Every entry in this file is a machine-learned estimate of what the listed functional would return, not a calculated or measured result. Some random noise has been added.

This section concerns the Mn-Pt pair (Mnᵢ–Ptᵢ) in cuprite Cu₂O, whose binding energy (positive if they attract) (between neutral defects) in surrogate DFT-HSE06 is about 2.62 eV.
For a pair made of a bromine dopant on an oxygen site and an oxygen interstitial in α-quartz GeO<sub>2</sub>, surrogate DFT-HSE06 gives the pair binding energy (positive means attraction) for neutral defects as 2.7 eV.
Surrogate DFT-HSE06 | As on N's site next to interstitial Cl in wurtzite GaN (P63mc) | binding energy (neutral defects, > 0 is attractive) | 0.6 eV
For the C_O–Bi_O complex in Cu2O (Pn-3m), surrogate DFT-HSE06 gives the Eb (neutral pair from neutral constituents, energy released on pairing) as 0.48 eV.
The surrogate DFT-HSE06 data give the binding energy (positive if they attract) (between neutral defects) for Y(Al)-V(Al) in corundum (Al₂O₃) as 0.5 eV.
